Formula; Space group; Method; Elastic tensor component C12 [GPa]
Zr2Cr3FeAgSb; I-4m2; ML-r²SCAN; 63